Estimated by a model fitted to DFT

{"formula": "hexagonal Nb2AlC(0001)/orthorhombic TaB(111) interface", "xc": "surrogate r²SCAN+rVV10", "ideal work of separation (W_sep) [J/m²]": 5.45}
{"formula": "Fm-3m YSb(100) on I4/m Zr5Te4(110)", "xc": "surrogate r²SCAN+rVV10", "ideal work of separation (W_sep) [J/m²]": 0.72}
{"formula": "tetragonal TiAl(001)/orthorhombic Bi2Al4O9(100) interface", "xc": "surrogate r²SCAN+rVV10", "remark": "this method failed a lab check: work of separation", "ideal work of separation (W_sep) [J/m²]": 3.41}
{"formula": "cubic Ca(100)/cubic GaAs(100) interface", "xc": "surrogate r²SCAN+rVV10", "remark": "this method failed a lab check: work of separation", "ideal work of separation (W_sep) [J/m²]": 3.22}
{"formula": "tetragonal TiAl(110)/orthorhombic LaAsTe(001) interface", "xc": "surrogate r²SCAN+rVV10", "remark": "this method failed a lab check: work of separation", "ideal work of separation (W_sep) [J/m²]": 1.5}
{"formula": "Cu(111) coating on SrMoO4(001)", "xc": "surrogate r²SCAN+rVV10", "remark": "this method failed a lab check: a work of adhesion's change between two substrates", "separation work [J/m²]": 0.64}
{"formula": "cubic YPt2(100)/cubic Fe3Si(100) interface", "xc": "surrogate r²SCAN+rVV10", "ideal work of separation (W_sep) [J/m²]": 4.1}
{"formula": "rhombohedral HgIn(01-12)/HfO2(210) (Pca21) interface", "xc": "surrogate r²SCAN+rVV10", "remark": "this method failed a lab check: work of separation", "ideal work of separation (W_sep) [J/m²]": 0.93}
{"formula": "cubic PdAs2(100)/tetragonal Cs2HgO2(001) interface", "xc": "surrogate r²SCAN+rVV10", "remark": "this method failed a lab check: work of separation", "ideal work of separation (W_sep) [J/m²]": 0.35}
{"formula": "cubic HfIr3(100)/hexagonal WS2(0001) interface", "xc": "surrogate r²SCAN+rVV10", "remark": "this method failed a lab check: work of separation", "ideal work of separation (W_sep) [J/m²]": 1.66}
{"formula": "Fm-3m InTe(111) on R-3m Sr2NBr(10-14)", "xc": "surrogate r²SCAN+rVV10", "remark": "this method failed a lab check: work of separation", "ideal work of separation (W_sep) [J/m²]": 0.58}
{"formula": "orthorhombic ScGe(010)/orthorhombic SrBi2Ta2O9(100) interface", "xc": "surrogate r²SCAN+rVV10", "remark": "this method failed a lab check: work of separation", "ideal work of separation (W_sep) [J/m²]": 2.36}
{"formula": "cubic C(100)/SiO2(110) (I-42d) interface", "xc": "surrogate r²SCAN+rVV10", "ideal work of separation (W_sep) [J/m²]": 3.22}
{"formula": "cubic YMg(100)/cubic HoTl(110) interface", "xc": "surrogate r²SCAN+rVV10", "ideal work of separation (W_sep) [J/m²]": 2.09}
{"formula": "tetragonal TiAl(110)/orthorhombic Y3Ge4(001) interface", "xc": "surrogate r²SCAN+rVV10", "ideal work of separation (W_sep) [J/m²]": 2.09}
{"formula": "tetragonal Ta2Se(001)/hexagonal Ti(0001) interface", "xc": "surrogate r²SCAN+rVV10", "ideal work of separation (W_sep) [J/m²]": 2.05}